Formula & Method & Remark & Valence band lineup (first layer measured from the second layer) [eV] \\
\hline
junction between In0.3125Ga0.6875As0.25Sb0.75 and In0.75Ga0.25As0.875Sb0.125, coherently strained to (110)-oriented GaSb & ML-HSE06+SOC & this method failed a lab check & 0.37 \\
In0.75Al0.25As/GaAs0.8125P0.1875 on GaAs(001) & ML-HSE06+SOC & this method failed a lab check & 0.19 \\